Calculated results with some random noise added

Within approximate HSE06, Y substituting for Zr paired with one Y atom in place of a host Zr atom at nearest-neighbour distance in ZrSiO4 in I41/amd is found to have a neutral complex dissociation energy of 0.75 eV.